Surrogate-model predictions

cubic Fe (110)/fcc Cu (100) stack by ML-estimated r2SCAN+rVV10 -> ideal work of separation (W_sep) 3.62 J/m^2